| Formula | Functional | Remark | Conduction-edge offset (insulator minus the semiconductor) [eV] |
|---|---|---|---|
| amorphous Ga2O3 on 4H-SiC | ML-r2SCAN with hybrid band edges | a learned potential made the glass; this method failed a lab check | -1.06 |